Surrogate-model predictions

| Formula | Space group | System | Theory | Remark | Result |
|---|---|---|---|---|---|
| 3C-SiC | F-43m | La on Si's site next to interstitial H | ML-hybrid DFT (HSE06) | shallow levels aren't counted | (+/0) defect level above the top of the valence band 0.38 eV |
| monoclinic HfO2 | P21/c | Na on Hf's site next to S on O's site | ML-predicted hybrid DFT (HSE06) | shallow levels aren't counted | (5+/3+) defect level above the top of the valence band 1.15 eV |
| θ-Al2O3 | - | (Li_{i}–Ta_{Al}) defect complex | surrogate hybrid DFT (HSE06) | shallow levels aren't counted | (+/0) defect level above the top of the valence band 5.57 eV |
| monoclinic O2Zr | - | (Li_{i}–Se_{O}) defect complex | ML-hybrid DFT (HSE06) | shallow levels aren't counted | (+/0) defect level above the top of the valence band 4.97 eV |
| GaInO4Zn | P2/m | (In_{i}–Hf_{In}) defect complex, alloy in an ordered configuration | ML-hybrid DFT (HSE06) | shallow levels aren't counted | (4+/2+) defect level above the top of the valence band 2.13 eV |
| diamond-cubic Ge | Fd-3m | Sb on Ge's site next to interstitial vanadium (V, which isn't a vacancy) | surrogate hybrid DFT (HSE06) | shallow levels aren't counted | (+/0) defect level above the top of the valence band 0.63 eV |
| β-Si3N4 | P63/m | Ba on Si's site next to C on N's site | ML-estimated hybrid DFT (HSE06) | shallow levels aren't counted | (2−/3−) defect level above the top of the valence band 4.02 eV |
| cubic O3Y2 | - | (V_{Y}–Ta_{Y}) defect complex | ML-predicted hybrid DFT (HSE06) | shallow levels aren't counted | (3+/2+) defect level above the top of the valence band 0.32 eV |